crystal; symmetry; case; functional; remark; result
MoW3Te4Se4; P-6m2; -; ML-r2SCAN shifted to the HSE06 gap+SOC; -; predicted offset of the absorption onset above the band gap 0.68 eV
Mg2SrLi2O4; C2/m; -; ML-r²SCAN; -; CB1–CB2 separation 1.9 eV
MgSr2Cl6; P-3; -; ML-r2SCAN+rVV10; -; me* along c 0.5 m_e
Ga2IrLa5; Pbam; -; ML-r²SCAN; -; hyperbolic bandwidth 0.00 eV
LaCr2As9N27; P1; -; ML-r2SCAN and HSE06; -; C44 25 GPa
Ho2Ti2O7; Fd-3m; -; ML-r²SCAN; -; minimum lattice thermal conductivity κ_min 1.7 W/(m·K)
TaSn9Mn2; P4/mmm; -; ML-r²SCAN; -; elastic anisotropy index Aᵁ 0.5
GaInAl4La2Sr2; Pmmn; -; ML-r²SCAN; -; longitudinal wave velocity 4.5 km s⁻¹
NaLiCeN2; R3m; -; ML-r2SCAN shifted to the HSE06 gap; -; index of refraction at 589 nm for light polarized perpendicular to the c-axis 2.9
SrBa3BrCl3F4; P4mm; -; ML-r²SCAN; -; r2SCAN Eg w/o SOC 5.8 eV
La2SrSe4; I-42d; -; ML-r2SCAN+rVV10 and r2SCAN; -; maximum g33 over all directions 32 mV m/N
AlAu2Ba2F12; P-1; -; ML-r²SCAN; -; zero-point energy 48 meV per atom
V2Mn2As5C3; C2/m; -; ML-r2SCAN+rVV10; -; total DOS at the Fermi energy 0.26 per eV per atom
tetragonal YSi2(103) on top of orthorhombic Cs2S3(010), fit 4; -; -; ML-r2SCAN+rVV10 with HSE06 band edges; this method failed a lab check; ΦBp 1.2 eV
MgZn5; Cm; -; ML-r²SCAN; -; modulus of elasticity 83 GPa
Ga3BeSr4Si2; Cmcm; -; ML-r²SCAN; -; transverse sound velocity 2.8 km s⁻¹
SnCaBa2Se4; P2/m; -; ML-r2SCAN+rVV10; -; predicted band gap in the presence of spin-orbit coupling 1.7 eV
GdHBrI; P-3m1; -; ML-r2SCAN+rVV10 shifted to the HSE06 gap; -; index of refraction at 589 nm for light polarized perpendicular to the c-axis 2.2
CuNd3GeS7; P6_3; -; ML-r²SCAN; -; polaron effective mass m*p (electron) 1.0 m_e
BeBa8Ge2S9O4; C2/c; at a temperature of 300 K; ML-r²SCAN; -; lattice thermal conductivity 1.1 W/(m·K)
AmIn2O6; P2_1/c; at a temperature of 300 K; ML-r²SCAN; -; κph ∥ c 3.5 W/(m·K)
cubic TaIr3(111)/cubic LaCd(111) interface; -; -; ML-r2SCAN+rVV10; -; V_CPD 2.5 eV
Pt3Te26; C2/m; -; ML-r2SCAN+rVV10; -; smallest eigenvalue of the unscreened plasma frequency tensor 2.0 eV
YIrZn2Mg; P4/mmm; -; ML-r²SCAN; -; ε2^inter(5 eV) 7.8